Estimates from a network trained on simulations for materials that may not exist (not simulated directly)

When amorphous La56Hf38Mo6 oxide is calculated with ML-r²SCAN with HSE06's shift (remark: a learned potential made the glass; this method failed a lab check), the predicted Tauc bandgap Eg is 4.36 eV. When amorphous TeO2-TiO2-Ta2O5-SiO2 (23.5 mol% TiO2, 7 mol% Ta2O5 and 4.3 mol% SiO2, balance TeO2) is calculated with ML-r²SCAN with HSE06's shift (remark: a learned potential made the glass; this method failed a lab check), the predicted Tauc bandgap Eg is 3.67 eV. We ran ML-r²SCAN with HSE06's shift on amorphous Al2O3-Ta2O5-TiO2 (34.6 mol% Ta2O5 and 13.1 mol% TiO2, balance Al2O3) (remark: a learned potential made the glass; this method failed a lab check) and found that its predicted Tauc bandgap Eg is 4.58 eV. When amorphous Se41Ge37Te16As6 is calculated with ML-r²SCAN with HSE06's shift (remark: a learned potential made the glass; this method failed a lab check), the predicted Tauc bandgap Eg is 0.91 eV.